# Values estimated by a neural network for materials that may not exist (not simulated directly)

Formula; Symmetry; Case; Theory; Remark; Defect formation energy at mid-gap under the most favorable growth conditions [eV]
Bi₄As₂S₃; P3̄m1; H interstitial (Hᵢ); an ML model of the study of a defect (r²SCAN+rVV10, against HSE06's band edges); further charges may be stable; 0.52